None of the values below was calculated or measured; each is a machine-learned estimate of what the named method would yield. Some random noise has been added.

Evaluating the interface segregation energy for the O interstitial at the CoAl (CsCl type)/Si(001) interface (remark: an idealized interface) with ML-estimated r2SCAN gives -0.9 eV.
For an interstitial Fe atom at the Si(110) face beneath a layer of Ti3Pt5 (remark: an idealized interface), ML-estimated r2SCAN gives the best-site segregation energy (interface minus semiconductor interior) as -2.06 eV.
In ML-estimated r2SCAN, the energy of segregation (dopant at the optimal interface site minus dopant in the semiconductor) associated with interstitial Li at the Si(111) face beneath a layer of VIr (remark: an idealized interface) is -0.8 eV.
The predicted dopant segregation energy (positive if the dopant prefers the semiconductor interior to every interface site) for one Hf atom in an interstitial position at the interface between Rh and Ge(001) (remark: an idealized interface), using ML-estimated r2SCAN, is about -3.9 eV.
Result for the In-on-Si substitution in the interfacial region of ZrRh3/Si(001) (remark: an idealized interface), ML-estimated r2SCAN level, dopant segregation energy: about -1.6 eV.
As for Te substituting for Si at the interface that Si(001) forms with ScRu (remark: an idealized interface), the best-site segregation energy with ML-estimated r2SCAN comes out at about -1.57 eV.
Turning to the Pd_i defect at the interface of SiGe(001) with an overlayer of amorphous Dy2O3 (remark: an idealized interface; a learned potential made the glass), the ML-estimated r2SCAN segregation energy (minimum dopant energy over interface sites minus its energy within the semiconductor) amounts to -0.7 eV.
Within the ML-estimated r2SCAN approximation, the interface segregation energy (lowest-energy interface site minus semiconductor bulk site) for interstitial Ti at the junction of NbS and Si(001) (remark: an idealized interface) takes the value -1.7 eV.
ML-estimated r2SCAN predicts the segregation energy per atom (most stable interface position minus a position inside the semiconductor) for the WSi2/Si(001) heterointerface hosting one In atom in place of a host Si atom (remark: an idealized interface) to be -1.4 eV.
Within ML-estimated r2SCAN, the segregation energy per dopant atom for a single Mg atom replacing Si where ErS meets SiGe(110) (remark: an idealized interface) comes to -2.0 eV.
